Estimates, from a fitted model

Columns: ML-estimated band gap energy [eV]; ML-estimated formation energy [eV/at.]; ML-estimated melting point [K]; ML-estimated thermal conductivity [W/(cm K)]
Ge0.1Pb0.96Se0.9S0.04, 0.29 -0.45 1100 0.0086
CuEuTbTe3, 1.2 -1.36 1400 0.0109
InHg4As1.26Br4.74, 2.2 -0.55 600 0.00349
TaLiTe2O7, 3.9 -1.94 1300 0.0139
Mg0.9Hg0.1Te, 2.4 -0.96 1300 0.0184
Mn0.85Eu0.15Se (F-43m, #216), 2.2 -1.02 1400 0.0160
BaRb2GeS4, 3.7 -1.49 1300 0.0092
PtAlPrSe4, 1.2 -1.26 1400 0.0101
Cs2Cr0.99Ti0.01O4, 2.9 -2.12 1100 0.0115
PtAs1.5P0.5, 0.43 -0.63 1600 0.151
PtNaTe2, 0.57 -0.56 1000 0.0159
GaLaLi3Br3O9, 4.7 -1.45 910 0.0120
Sr3ZnPt0.97S0.03O6, 2.8 -2.32 1800 0.0150
Cs0.92Rb0.08NdP4O12, 7.3 -2.77 1200 0.0158
NaRb2YI6, 3.7 -1.66 880 0.0050
F2, 6.1 -0.22 78 0.0233
Mg2VN3, 2.5 -1.06 1700 0.096
NaEu2H3O, 1.5 -1.26 1100 0.0281
Cs2Sn0.97Ga0.03Cl5.97 (Fm-3m, #225), 4.4 -1.79 790 0.0079
Os2Sr2O7, 0.22 -2.01 1800 0.0345
CuInS0.63Se1.37, 1.1 -0.55 1200 0.0339
Sc2S2.85O0.15, 2.2 -2.26 1800 0.0313
Nb2TlPS10, 1.7 -0.66 920 0.0118
MoSrCl7, 1.8 -1.59 640 0.0093